These notes report only estimates from a machine-learned model of what the named methods would give, not calculations or measurements. Some random noise has been added.

With exchange and correlation described by estimated r2SCAN, the interface segregation energy (referenced to the dopant inside the semiconductor, negative if the best interface site attracts it) for an interface between amorphous SrO and SiGe(001) containing Al occupying one Si site (remark: an idealized interface; a learned potential made the glass) is -0.5 eV.
For Au(111)/Re-ended rhenium diboride-type ReB2(0001) with 0.14 ML of Cl between film and substrate (remark: not checked against measurements), the work of separation (relaxed separated slabs minus the joined interface, per unit area, with the impurity on its preferred side) at the estimated r2SCAN level of theory is 1.3 J/m².
Entry for a vacancy on the O sublattice next to the Cl interstitial in BeO: estimated HSE06 defect binding energy (pair and separate parts all uncharged, positive means bound) = 12.1 eV.
The work of separation obtained with estimated r2SCAN for Ag(001) on tugarinovite-type WO2(111) with 2.7 atoms of F per square nanometre where the two meet (remark: not checked against measurements) is 0.6 J/m2.
At the estimated r2SCAN level, the solute segregation energy (energy with the dopant at its preferred interface site less that with it in the semiconductor) for the Co_i defect at the buried interface of Au2Ga-covered Si(110) (remark: an idealized interface) is about -1.1 eV.
Estimated segregation energy (dopant energy at the best interface site minus that inside the semiconductor) for one B atom in an interstitial position at the junction of amorphous ZrO1.71N0.19 and SiGe3(001) (remark: an idealized interface; a learned potential made the glass) (estimated r2SCAN): -3.9 eV.
If estimated HSE06 is used for the nearest-neighbour configuration of the Sn-on-Si substitution and the Y_Si substitutional defect in SiGe, ordered as zinc blende (the real alloy is random), the resulting pair dissociation energy (energy needed to split the neutral pair into isolated neutral defects) is 0.7 eV.
Question: For Ru(0001) on IrSi(011) (MnP structure) with 9.0 atoms/nm² of O where the two meet (remark: not checked against measurements), what is the relaxed work of separation in estimated r2SCAN? Answer: 1.0 J/m2.
For reference, the estimated HSE06 defect-pair binding energy for substitutional Nb on the Ge site with a substitutional Te atom as its nearest neighbour in Ge (Fd-3m) (remark: all defects neutral) is about 1.2 eV.
The table lists the estimated HSE06 complex binding energy (sum of the two neutral formation energies minus that of the neutral pair) for the H interstitial and Ag substituting for Sn in adjacent positions in the rutile SnO2 lattice as about 2.53 eV.
The estimated r2SCAN value of the bulk-to-interface transfer energy (dopant energy at the best interface site minus that in the semiconductor) for an extra Li atom between lattice sites at the junction of ZrSi2 and Ge(001) (remark: an idealized interface) is -1.1 eV.
Estimated HSE06 predicts the pairing energy (isolated neutral defects minus neutral pair, positive if bound) for the first-neighbour pair formed by the Ag_i defect and substitutional Mn in Si (Fd-3m) to be 1.56 eV.
Question: For the first-neighbour pair formed by a single vanadium interstitial and an interstitial C atom in 4H-SiC, what is the association energy (energy released on pairing, with all species neutral) in estimated HSE06? Answer: about 2.3 eV.
What does estimated HSE06 give for the neutral-interstitial binding energy of the defect in silicon made by adding the Ta interstitial to a dopant-vacancy complex of composition S4V? about 1.2 eV.
Based on estimated HSE06, the pair binding energy (neutral charge states, negative if unbound) for the nearest-neighbour configuration of the Co_Ge substitutional defect and the Al interstitial in SiGe (F-43m) is estimated at 2.46 eV.
Q: What is the estimated r2SCAN interface segregation energy for the Zn-on-Si substitution placed at the V3Si-on-SiGe(001) interface (remark: an idealized interface)? A: -1.1 eV.
